Estimates for ideal, clean interfaces

Within ML-estimated r2SCAN+rVV10, Al3Sc(111) on BaO-ended BaZrO3(001) (cubic perovskite structure) (remark: this method failed a lab check: a work of adhesion's change between two substrates) is found to have a work of separation (WoS) of 0.8 J/m^2.
Within ML-estimated r2SCAN+rVV10, hexagonal BeO(0001)A/rhombohedral Ba2PCl(01-12) is found to have a work of interfacial separation of 0.7 J/m^2.
I4/mcm W5Si3(100) on Fm-3m SrS(100) was studied in ML-estimated r2SCAN+rVV10 (remark: this method failed a lab check: work of separation), where its work of interfacial separation equals 1.3 J/m^2.
Within ML-estimated r2SCAN+rVV10, monoclinic TaSb2(001)/tetragonal NbRu(101) is found to have a work of interfacial separation of 3.8 J/m^2.
Within ML-estimated r2SCAN+rVV10, Pnnm Pd2B(010) on F-43m ZnSe(110) (remark: this method failed a lab check: work of separation) is found to have a work of interfacial separation of 1 J/m^2.
Within ML-estimated r2SCAN+rVV10, cubic CsAu(110)/orthorhombic Sr3SiO(100) is found to have a work of interfacial separation of 0.7 J/m^2.
Within ML-estimated r2SCAN+rVV10, tetragonal Gd2BiO2(101)/rhombohedral TlBiTe2(0001) (remark: this method failed a lab check: work of separation) is found to have a work of interfacial separation of 0.4 J/m^2.
Within ML-estimated r2SCAN+rVV10, trigonal Ta2C(0001)/monoclinic CoGe(001) is found to have a work of interfacial separation of 4.6 J/m^2.
tetragonal Hf3Si2(110)/cubic Na2Te(110) was studied in ML-estimated r2SCAN+rVV10 (remark: this method failed a lab check: work of separation), where its work of interfacial separation equals 1.2 J/m^2.
Within ML-estimated r2SCAN+rVV10, orthorhombic Cu3Sn(001)/orthorhombic Bi2TeO6(110) (remark: this method failed a lab check: work of separation) is found to have a work of interfacial separation of 1.5 J/m^2.
cubic Pt(110)/orthorhombic Pd3B(001) was studied in ML-estimated r2SCAN+rVV10, where its work of interfacial separation equals 3.5 J/m^2.
cubic YRh2(111)/rhombohedral RbLaSe2(0001) was studied in ML-estimated r2SCAN+rVV10 (remark: this method failed a lab check: work of separation), where its work of interfacial separation equals 0.7 J/m^2.
cubic ZrRu(110)/hexagonal Ru(0001) was studied in ML-estimated r2SCAN+rVV10, where its work of interfacial separation equals 4.7 J/m^2.
Pnma SrRuO3(010) on Fd-3m YPt2(100) was studied in ML-estimated r2SCAN+rVV10, where its work of interfacial separation equals 4.7 J/m^2.
Within ML-estimated r2SCAN+rVV10, cubic LaMg3(110)/orthorhombic Zr2Se(100) is found to have a work of interfacial separation of 1.5 J/m^2.
hexagonal Sc5Ge3(10-10)/hexagonal NbN(10-11) was studied in ML-estimated r2SCAN+rVV10, where its work of interfacial separation equals 3.5 J/m^2.
Within ML-estimated r2SCAN+rVV10, cubic NdPt2(100)/orthorhombic Ru5Si3(110) is found to have a work of interfacial separation of 3.7 J/m^2.
tetragonal In(101)/hexagonal BaAgP(0001) was studied in ML-estimated r2SCAN+rVV10 (remark: this method failed a lab check: work of separation), where its work of interfacial separation equals 0.6 J/m^2.
GaSe(0001) (P-6m2)/orthorhombic BaCu4S3(010) was studied in ML-estimated r2SCAN+rVV10, where its work of interfacial separation equals 0.4 J/m^2.
cubic YZn(100)/cubic Na(111) was studied in ML-estimated r2SCAN+rVV10, where its work of interfacial separation equals 1.2 J/m^2.
rhombohedral LaAlO3(01-12)/cubic KF(100) was studied in ML-estimated r2SCAN+rVV10, where its work of interfacial separation equals 0.6 J/m^2.
orthorhombic Nb2B3(010)/hexagonal AuSn(10-11) was studied in ML-estimated r2SCAN+rVV10, where its work of interfacial separation equals 3 J/m^2.
cubic LaSn3(110)/hexagonal NbAu2(10-10) was studied in ML-estimated r2SCAN+rVV10, where its work of interfacial separation equals 3.3 J/m^2.
trigonal HfTe2(0001)/hexagonal Ti2GaN(0001) was studied in ML-estimated r2SCAN+rVV10, where its work of interfacial separation equals 1.7 J/m^2.
Within ML-estimated r2SCAN+rVV10, rhombohedral Bi2Te2Se(0001)/trigonal CaI2(0001) is found to have a work of interfacial separation of 0.2 J/m^2.
P21/m ZrTe3(001) on Pnma NiGe(101) was studied in ML-estimated r2SCAN+rVV10, where its work of interfacial separation equals 1.2 J/m^2.
Within ML-estimated r2SCAN+rVV10, cubic Na(100)/cubic LiZnP(110) (remark: this method failed a lab check: work of separation) is found to have a work of interfacial separation of 0.6 J/m^2.
cubic BAs(110)/trigonal CaCd2As2(0001) was studied in ML-estimated r2SCAN+rVV10, where its work of interfacial separation equals 0.5 J/m^2.
Within ML-estimated r2SCAN+rVV10, rhombohedral LiCoO2(0001)/hexagonal MoTe2(0001) is found to have a work of interfacial separation of 0.5 J/m^2.
Fd-3m C(110) on P63mc ZnO(11-20) was studied in ML-estimated r2SCAN+rVV10, where its work of interfacial separation equals 1.7 J/m^2.
trigonal ZrTe2(0001)/hexagonal MnTe(0001) was studied in ML-estimated r2SCAN+rVV10 (remark: this method failed a lab check: work of separation), where its work of interfacial separation equals 0.3 J/m^2.
Within ML-estimated r2SCAN+rVV10, Fm-3m LaMg3(111) on P63/mmc Hf2S(0001) is found to have a work of interfacial separation of 2.4 J/m^2.